Estimates, from a fitted model

For each compound: ML-estimated melting point T_m [K]; ML-estimated polycrystalline shear modulus [gigapascals]; ML-estimated Debye temperature [K]; ML-estimated coefficient of linear thermal expansion [10⁻⁶ K⁻¹]
SeBr₂O, 284, 5.4, 120, 37.6
Sc₂₆In₉Rh₈, 1417, 39.2, 280, 12.2
TlAg, 640, 10.4, 120, 28.4
YbPd₃F₉, 1100, 25.5, 260, 11.2
BaLi₃Al₃Cl₁₄, 589, 7.8, 210, 28.4
OCl₀.₉I₀.₁ (space group Aea2), 229, 4.96, 150, 38.3
Ca₃GeBr₂, 1496, 22.5, 280, 21.7
osmium disilicide, 1932, 125, 490, 6.1